All results below come from a machine-learned surrogate that estimates what the named method would give; none is a calculation or measurement. Some random noise has been added.

We consider interstitial Cr at the interface of Ge(001) with an overlayer of NiSb (remark: an idealized interface), for which the surrogate DFT (r2SCAN) interface segregation energy is about -2.3 eV.
In surrogate DFT (r2SCAN), the solute segregation energy (energy with the dopant at its preferred interface site less that with it in the semiconductor) associated with an interstitial Pt atom located at the Ge(110)/IrSn2 boundary (remark: an idealized interface) is -1.1 eV.
This section concerns interstitial Na located at the Si(001)/Ti2Pd3 (relaxed from COD 1522188) boundary (remark: an idealized interface), whose interfacial segregation energy in surrogate DFT (r2SCAN) is -1.70 eV.
With the surrogate DFT (r2SCAN) functional, the interface segregation energy (referenced to the dopant inside the semiconductor, negative if the best interface site attracts it) for As on a host lattice site placed at the a-Ga2O3-on-Si3Ge(001) interface (remark: an idealized interface; a learned potential made the glass) works out to -1.0 eV.
Next is an interstitial Li atom placed at the ZrVSi-on-Si(110) interface (remark: an idealized interface), where surrogate DFT (r2SCAN) puts the dopant segregation energy (best interface site relative to the semiconductor interior, negative if the interface is preferred) at -0.4 eV.
Within surrogate DFT (r2SCAN), the interface segregation energy (lowest-energy interface site minus semiconductor bulk site) for an interface between YCu5 and Si(001) containing the C_Si substitutional defect (remark: an idealized interface) comes to -0.42 eV.
Evaluating the segregation energy (negative when the best interface site is more stable than a site inside the semiconductor) for substitutional S on the Ge site at the plane of contact between Ta5Si3 (relaxed from COD 1528331) and Ge(001) (remark: an idealized interface) with surrogate DFT (r2SCAN) gives about -3.7 eV.
